Estimates only: a machine-learned model predicted what each named method would give, and no value below is a calculation or measurement. Some random noise has been added.

For the impurity-modified work of separation for the Be(0001)/aluminium diboride-type YB$_{2}$(10$\bar{1}$1) stack with 11.4 N atoms per square nanometre between the layers (remark: this method has passed no lab check, and failed one on pairs that react), the ML-r²SCAN+rVV10 value is 2.26 J/m^2.
For the interface segregation energy (lowest-energy interface site minus semiconductor bulk site) for the TaSi$_{2}$ (CrSi2 type)/SiGe(110) interface with Nb at an interstitial site (remark: an idealized interface), the ML-r2SCAN value is -2.98 eV.
Modelling Cl on O's site next to Hf on Si's site in ZrSiO4 (I41/amd) with ML-HSE06, one finds that the E_b for neutral pair from neutral constituents (isolated defects minus complex) is about 1.9 eV.
What does ML-HSE06 give for the pairing energy for neutral defects (energy released on pairing) of Zr_i-Ag_i in HfZrO4 (Pc, No. 7, an ordered alloy)? -0.3 eV.
ML-HSE06 pair stabilization energy (energy saved by combining two neutral defects into a neutral complex) for one O atom adsorbed on the sheet next to the O-on-S substitution in MoS$_{2}$ monolayer: about 0.7 eV.
For the bulk-to-interface segregation energy for Be at a site normally held by Si at the Si(001) face beneath a layer of CaAl$_{2}$ (remark: an idealized interface), the ML-r2SCAN value is -1.70 eV.
The ML-r2SCAN prediction for the segregation energy (final minus initial energy as the dopant leaves the semiconductor interior for the best interface site) of Ga on a host lattice site at the junction of Ti$_{3}$Rh$_{5}$ and Si(110) (remark: an idealized interface) is -0.5 eV.
Entry for Pt in an interstitial position complexed with O in an interstitial position in zincblende Si0.5Ge0.5 (an ordered alloy): ML-HSE06 binding energy of the complex for neutral defects (positive if bound) = 0.72 eV.
We consider Se on a host lattice site at the interface of Si(001) with an overlayer of Ni$_{2}$In$_{3}$ (remark: an idealized interface), for which the ML-r2SCAN segregation energy is about -1.67 eV.
For an extra Mn atom between lattice sites at the boundary between Si(111) and a film of V$_{3}$Sn (relaxed from COD 1540204) (remark: an idealized interface), we find the ML-r2SCAN energy of segregation (dopant at the optimal interface site minus dopant in the semiconductor) to be -1.95 eV.
The ML-HSE06 data give the binding energy (neutral pair from neutral constituents, energy released on pairing) for Ag on Ge's site next to Cd on Ge's site in diamond-cubic Ge (Fd-3m) as about 0.9 eV.
The ML-HSE06 binding energy (positive if they attract) (between neutral defects) for the W(i)–Pd(i) pair in α-Ge is 0.9 eV.
